TiGe4O(AsO4)6 (space group R-3) by ML-r²SCAN+rVV10, averaged at 300 K → mean hole effective mass m_h* 7.5 m0
orthorhombic Pb2Nb3Zr5Li6O24 (space group P222, no. 16) by ML-r2SCAN meta-GGA → effective mass (holes) 5.3 m0
triclinic IrAl2MnO6 (space group P1, no. 1) by ML-r²SCAN+U → effective mass (holes) 3.7 m0
Li2ScBS4 (space group Pc) by an ML model of a calculation of effective masses (r²SCAN on HSE06's structure, without spin-orbit coupling) → mean hole effective mass m_h* 1.13 m0
orthorhombic SrNa2Br4 (space group Cmcm, no. 63) by ML-r²SCAN+rVV10 → effective mass (holes) 2.39 m0
triclinic Sc15La17O48 (space group P-1, no. 2) by ML-r2SCAN meta-GGA → effective mass (holes) 4.0 m0
tetragonal AgRbF2 (space group I-42d, no. 122) by ML-r2SCAN meta-GGA → effective mass (holes) 2.71 m0
Tutton salt Rb2Cu(SO4)2·6H2O by ML-r2SCAN meta-GGA → effective mass (holes) 28.4 m0
Cs3Cr2I9 (space group R-3c) by ML-r²SCAN+U → effective mass (holes) 1.42 m0
triclinic Be8K6O11 (space group P-1, no. 2) by ML-r2SCAN meta-GGA → effective mass (holes) 9.8 m0
Ag3ICl2 (space group Imm2) by ML-r²SCAN+rVV10 → effective mass (holes) 1.10 m0
trigonal IrAlScO6 (space group P-31c, no. 163) by ML-r2SCAN meta-GGA → effective mass (holes) 3.04 m0
cubic RbSbCl6 (rubidium hexachloroantimonate(V)) (space group F-43m, no. 216) by ML-r²SCAN+rVV10 → effective mass (holes) 3.00 m0
K2CuAs2O7 (space group Pnma) by ML-r2SCAN meta-GGA → effective mass (holes) 12.1 m0
monoclinic UScSe4 (space group P2/m, no. 10) by ML-r²SCAN+rVV10 → effective mass (holes) 1.40 m0
monoclinic BeLiCsI4 (space group P21/m, no. 11) by ML-r²SCAN+rVV10 → effective mass (holes) 1.20 m0